Machine-learning estimates, not calculations

formula & method & remark & work of separation [J/m2] \\
\hline
Cu₃Au(111)/rock salt-type lithium chloride (001) interface & ML-estimated r2SCAN+rVV10 & this method failed a lab check: a work of adhesion's change between two substrates & 0.38 \\
lithium(111) grown on Y₅Ge₃(0001) & ML-estimated r2SCAN+rVV10 & - & 1.52 \\
ScNi₂(110) grown on hexagonal silicon nitride (101̄0) & ML-estimated r2SCAN+rVV10 & this method failed a lab check: work of separation & 3.35 \\
Cmcm Pd3Te2(010) on I4/m Ga2Te5(101) & ML-estimated r2SCAN+rVV10 & this method failed a lab check: work of separation & 0.9 \\
Pbcm PbO(100) on Cmc21 Gd3GaO6(110) & ML-estimated r2SCAN+rVV10 & - & 0.49 \\
neodymium monoselenide (100) grown on SrTl(111) & ML-estimated r2SCAN+rVV10 & - & 0.89 \\
hafnium dihydride (101) grown on zinc gallium telluride (001) & ML-estimated r2SCAN+rVV10 & this method failed a lab check: work of separation & 1.23 \\
SrNbO₃(010) grown on platinum manganese (001) & ML-estimated r2SCAN+rVV10 & - & 3.35 \\
Pm-3m K3AuO(110) on Pnma Ba3GeO(010) & ML-estimated r2SCAN+rVV10 & - & 1.17 \\
beryllium sulfide (100) grown on zinc tungstate (010) & ML-estimated r2SCAN+rVV10 & - & 1.59 \\
HoHg(110) grown on V₂GaC(101̄0) & ML-estimated r2SCAN+rVV10 & - & 2.05 \\
Pm-3m ScPd3(111) on R-3m SrCN2(01-12) & ML-estimated r2SCAN+rVV10 & this method failed a lab check: work of separation & 1.01 \\
palladium monotelluride (101̄0) grown on TiAlN₂(001) [rock salt (100)] & ML-estimated r2SCAN+rVV10 & - & 1.59 \\
cesium peroxide (010) grown on osmium monosilicide (110) & ML-estimated r2SCAN+rVV10 & - & 1.18 \\
titanium digermanide (001) grown on gold(100) & ML-estimated r2SCAN+rVV10 & - & 2.34 \\
CuAu(101) grown on dicobalt silicide (001) & ML-estimated r2SCAN+rVV10 & - & 2.83 \\